Estimated by a model fitted to DFT

trigonal TiTe2(0001)/tetragonal Dy2O2Te(101) interface by estimated r²SCAN+rVV10 (remark: this method failed a lab check: work of separation) → work of separation 0.4 J/m²
tetragonal Mn2Au(001)/orthorhombic Cu2SnTe3(010) interface by estimated r²SCAN+rVV10 → work of separation 1.82 J/m²
I4/mmm Y2BiO2(101) on Cmcm ScGe(010) by estimated r²SCAN+rVV10 → work of separation 1.51 J/m²
NaF(001) (rock salt type)–TiN(001) interface by estimated r²SCAN+rVV10 (remark: this method failed a lab check: a work of adhesion's change between two substrates) → work of separation 0.4 J/m²
cubic Ti3InN(111)/cubic Ir2P(111) interface by estimated r²SCAN+rVV10 → work of separation 4.36 J/m²
P42/mnm TaO2(100) on Pnma NdGaO3(110) by estimated r²SCAN+rVV10 (remark: this method failed a lab check: work of separation) → work of separation 1.69 J/m²
SnO2(100) (rutile type)–CuAu(101) interface by estimated r²SCAN+rVV10 (remark: this method failed a lab check: a work of adhesion's change between two substrates) → work of separation 0.89 J/m²
hexagonal WC(10-11)/orthorhombic Co2Si(100) interface by estimated r²SCAN+rVV10 → work of separation 5.57 J/m²